Surrogate-model predictions for materials that may not exist (not simulated directly).

Task: estimate the ML-HSE result for Li3CoN2 (#195).
Answer: estimated electronic band gap 2.16 eV

Q: What does ML-HSE give for Ca2GeTiO6 (#14)?
A: The estimated electronic band gap is 4.72 eV.

Task: estimate the ML-HSE result for Be2MgF6 (I4/mmm).
Answer: estimated electronic band gap 9.77 eV

Q: What does ML-HSE give for Mn3Mg2O6 (#139)?
A: The estimated electronic band gap is 1.68 eV.

Task: estimate the ML-HSE result for Bi2WO7 (#3).
Answer: estimated electronic band gap 2.12 eV

Q: What does ML-HSE give for CsInSiO4 (#44)?
A: The estimated electronic band gap is 4.66 eV.

Q: What does ML-HSE give for Ba5ZrP4F2 (Amm2)?
A: The estimated electronic band gap is 1.44 eV.

Task: estimate the ML-HSE result for Nd2NiMnO6 double perovskite (remark: 4f levels left out).
Answer: estimated electronic band gap 2.95 eV

Task: estimate the ML-HSE result for Gd2SiI2 (#166).
Answer: estimated electronic band gap 0.39 eV

Q: What does ML-HSE give for MgV2SbO6 (#11)?
A: The estimated electronic band gap is 1.28 eV.

Q: What does ML-HSE give for Bi2MoO6 (Cmce)?
A: The estimated electronic band gap is 1.07 eV.

Task: estimate the ML-HSE result for Ca3W2O2(VO4)4 (#2).
Answer: estimated electronic band gap 2.08 eV

Task: estimate the ML-HSE result for Gd8Ga7AsO24 (P-1).
Answer: estimated electronic band gap 4.09 eV

Task: estimate the ML-HSE result for CdMnPuO6 (#102).
Answer: estimated electronic band gap 2.15 eV

Task: estimate the ML-HSE result for Hf12H10Mg2N16 (#2).
Answer: estimated electronic band gap 0.16 eV

Q: What does ML-HSEsol give for PMg7Ga16Te16Se16 (C2)?
A: The estimated electronic band gap is 0.89 eV.

Q: What does ML-HSE give for Cr5S8 (#12)?
A: The estimated electronic band gap is 0.00 eV.

Task: estimate the ML-HSE result for GeSi6C4 (#4).
Answer: estimated electronic band gap 1.56 eV

Q: What does ML-HSE give for ReBrCl3 (#12)?
A: The estimated electronic band gap is 2.03 eV.

Task: estimate the ML-HSE result for HgN3 (P21/c).
Answer: estimated electronic band gap 3.31 eV

Q: What does ML-HSE give for Si4H3CuI2N2 (#14)?
A: The estimated electronic band gap is 2.62 eV.

Task: estimate the ML-HSE result for Tm3SbN (#62) (remark: 4f levels left out).
Answer: estimated electronic band gap 0.00 eV

Q: What does an ML model of an optimally tuned hybrid with spin-orbit coupling give for WN2 (P-6m2)?
A: The estimated electronic band gap is 1.35 eV.

Q: What does ML-HSEsol give for CsCuNb4P2Te20 (P1)?
A: The estimated electronic band gap is 0.84 eV.